Estimated by a model fitted to DFT

## HfO2 [Pca21], Ag_Hf–Li_Hf complex
ML-predicted HSE06 results
complex binding energy (energy cost of separating the pair) for (Ag_Hf–Li_Hf)^6- from Ag_Hf^3- + Li_Hf^3-: -1.09 eV

## zinc-blende GaP [F-43m], In on Ga's site next to W on Ga's site
ML-predicted HSE06 results
complex binding energy (energy cost of separating the pair) for neutral defects: 0.07 eV

## wurtzite ZnO [P63mc], Li on Zn's site next to Si on O's site
ML-HSE06 results
complex binding energy (energy cost of separating the pair) for (Li_Zn–Si_O)^5+ from Li_Zn^0 + Si_O^4+ + h⁺: 4.33 eV

## beta-Ga2O3 [C2/m], C_Ga–Hf_Ga complex
estimated HSE06 results
complex binding energy (energy cost of separating the pair) for (C_Ga–Hf_Ga)^3+ from C_Ga^2+ + Hf_Ga^+: -0.32 eV

## diamond-cubic Ge, C_Ge–Na_i complex
ML-HSE06 results
complex binding energy (energy cost of separating the pair) for (C_Ge–Na_i)^+ from C_Ge^0 + Na_i^+: -0.13 eV

## monoclinic ZrO2 [P21/c], Al on Zr's site next to interstitial Fe
estimated HSE06 results
complex binding energy (energy cost of separating the pair) for (Al_Zr–Fe_i)^- from Al_Zr^- + Fe_i^0: 0.58 eV

## zinc-blende SiC, Se_C–Na_i complex
ML-estimated HSE06 results
complex binding energy (energy cost of separating the pair) for (Se_C–Na_i)^+ from Se_C^2+ + Na_i^+ + 2 e⁻: -0.38 eV

## HfZrO4 [Pc], C_Zr–F_O complex, chemically ordered alloy
surrogate HSE06 results
complex binding energy (energy cost of separating the pair) for (C_Zr–F_O)^2+ from C_Zr^+ + F_O^+: 0.63 eV

## C [Fd-3m], vacancy of C next to interstitial N
estimated HSE06 results
complex binding energy (energy cost of separating the pair) for (Vac_C–N_i)^0 from Vac_C^0 + N_i^0: 6.55 eV

## 2H-WSe2, Nb_W–Cr_i complex
ML-HSE06 results
complex binding energy (energy cost of separating the pair) for (Nb_W–Cr_i)^+ from Nb_W^- + Cr_i^2+: 1 eV

## α-GaN, Cl_N–Ta_Ga complex
ML-HSE06 results
complex binding energy (energy cost of separating the pair) for neutral defects: 0.67 eV

## zinc-blende AlAs, O_As–N_i complex
ML-predicted HSE06 results
complex binding energy (energy cost of separating the pair) for neutral defects: 2.3 eV

## cubic Y2O3, Si_Y–K_i complex
ML-HSE06 results
complex binding energy (energy cost of separating the pair) for (Si_Y–K_i)^0 from Si_Y^- + K_i^+: 0.95 eV

## Si-I, Co_i–K_i complex
ML-predicted HSE06 results
complex binding energy (energy cost of separating the pair) for EF at the VBM: -0.21 eV

## zinc-blende InP [F-43m], Nb_In–F_i complex
ML-estimated HSE06 results
complex binding energy (energy cost of separating the pair) for EF at the VBM: 0.2 eV

## antiferrodistortive SrTiO3, C_O–C_i complex
estimated HSE06 results
complex binding energy (energy cost of separating the pair) for (C_O–C_i)^+ from C_O^0 + C_i^+: 1.98 eV

## cubic Sc2O3 [Ia-3], Ag_Sc–C_Sc complex
ML-estimated HSE06 results
complex binding energy (energy cost of separating the pair) for (Ag_Sc–C_Sc)^5- from Ag_Sc^2- + C_Sc^3-: -0.7 eV

## wurtzite AlN, Ge_Al–Cl_i complex
ML-estimated HSE06 results
complex binding energy (energy cost of separating the pair) for (Ge_Al–Cl_i)^0 from Ge_Al^+ + Cl_i^-: 0.8 eV

## c-In2O3, Zn_In–C_i complex
ML-HSE06 results
complex binding energy (energy cost of separating the pair) for neutral defects: 3.27 eV

## alpha-Al2O3 [R-3c], Li_Al–Sn_Al complex
surrogate HSE06 results
complex binding energy (energy cost of separating the pair) for (Li_Al–Sn_Al)^2+ from Li_Al^+ + Sn_Al^+: 0.02 eV

## zinc-blende GaAs [F-43m], Ta_Ga–Zr_Ga complex
ML-estimated HSE06 results
complex binding energy (energy cost of separating the pair) for neutral defects: 0.18 eV

## InGaZnO4 [P2/m], Li_In–P_In complex, chemically ordered alloy
ML-predicted HSE06 results
complex binding energy (energy cost of separating the pair) for EF at the VBM: 0.53 eV

## GaSb-I, K_Ga–Sr_Ga complex
estimated HSE06 results
complex binding energy (energy cost of separating the pair) for neutral defects: 0.45 eV

## zircon-type HfSiO4, C_O–Vac_Hf complex
ML-estimated HSE06 results
complex binding energy (energy cost of separating the pair) for (C_O–Vac_Hf)^2+ from C_O^4+ + Vac_Hf^2-: 8.02 eV